Predictions of a model fitted to DFT for possibly hypothetical materials:

[ML-hybrid DFT (HSE06)] ZrNBr [R-3m], Nb on Zr's site (remark: further charges may be stable): E(-1/0) - E_VBM = 2.54 eV
[ML-hybrid DFT (HSE06)] Ba2SrWN4 [Pmn2_1], N-on-Sr antisite (remark: further charges may be stable): E(-1/0) - E_VBM = 1.46 eV
[ML-DD-RSH-CAM] Cu2HgSiS4 [Pmn21], Cu vacancy (remark: further charges may be stable): E(-1/0) - E_VBM = 0.10 eV
[ML-r2SCAN with HSE06 band edges] Pr2Ti3O9 [Pnma], O-on-Pr antisite (remark: further charges may be stable; 4f levels left out): E(-1/0) - E_VBM = 1.53 eV